# Output of a DFT surrogate for real and hypothetical materials (not calculations)

ML-r²SCAN run on Ba2MgSnO5 (Cmc21, no. 36) finished: frequency of the uppermost LO branch as q → 0 = 671 cm^-1
ML-r²SCAN run on Y2PdAl8 (P4/mmm, no. 123) finished: rms electron group velocity at EF = 7.80 ×10⁵ m/s
ML-r²SCAN run on Sr4GeBi (C2/c) finished: cell volume per atom = 39.5 Å³/atom
ML-r2SCAN+U run on Cd2FeF8 (I-42m) finished: spin polarization of the current = 98 %
ML-r2SCAN+rVV10 run on Sn2Pb2Se3S3 (P-6m2, no. 187) finished: minimum unscreened ħω_p over polarizations = 0.90 eV
ML-r²SCAN run on (100)-oriented Mg7Si5O17 surface (Aea2, no. 41) finished: isotropic surface stress f (tensile positive) = 0.50 N/m
ML-r²SCAN run on Ba5Sr (C2/m, no. 12) finished: second-order elastic constant C33 = 19 GPa
ML-r²SCAN run on Sc12Co6TeSO4 (Pmmn, no. 59) finished: width of the hyperbolic region = 0.000 eV
ML-r²SCAN run on BaMgPH (P3m1, no. 156) finished: ΔE(VB1–VB2) = 0.017 eV
ML-r²SCAN run on NbAlAsO (P4/nmm, no. 129) finished: reflectance at a wavelength of 450 nm = 46.5 %
ML-r²SCAN run on WGe3Si8 (Pm-3m, no. 221) finished: vibrational Helmholtz free energy at 600 K = -89 meV per atom
ML-r²SCAN run on SrSiGePt (Cmcm) finished: lateral contraction ratio ν = 0.301
ML-r²SCAN run on Ca2In6Y (C2/m) finished: Fermi-level DOS including spin-orbit effects = 0.441 per eV per atom
ML-HSE06 run on CaMo3Se4 (P-1, no. 2) finished: estimated direct band gap = 1.72 eV
ML-r²SCAN run on Cu4PtGe2S7 (C2, no. 5), T/K = 300 finished: phonon frequency below which 50% of the heat is carried = 33.4 cm^-1
ML-r²SCAN run on Zr3Pd3Bi4 (I-43d, no. 220) finished: second-order elastic constant C44 = 39.9 GPa
ML-r2SCAN shifted to the HSE06 gap run on CuPN2 (I-4m2, no. 119) finished: static refractive index n(0) = 2.32
ML-r2SCAN+rVV10 run on NaHg2Al2SbTe4 (Cm, no. 8) finished: cohesive energy per atom = 2.70 eV/atom
ML-r²SCAN run on Pd3Bi (I-4, no. 82) finished: second-order elastic constant C12 = 123 GPa
ML-r²SCAN run on GdAl3O6 (P-3m1) finished: cell volume per atom = 10.7 Å³/atom
ML-r²SCAN run on Sc2Ru5CoB2 (P4/mbm) finished: absorption cross section per unit volume of a small sphere in water from 400 to 700 nm = 12.2 μm²/μm³
ML-r²SCAN run on Na8Y7GaTe8O8 (P4/nmm), (001) surface, from the bulk band edges finished: electron affinity = 1.78 eV
ML-r²SCAN run on Sc4CSe3 (Cmmm, no. 65) finished: ρλ figure of merit along the worst transport axis = 32.6 ×10⁻¹⁶ Ω m²
ML-r2SCAN with HSE06 band edges run on LaZn4/InAlAs2(001) interface (remark: this method failed a lab check) finished: hole Schottky barrier = 1.08 eV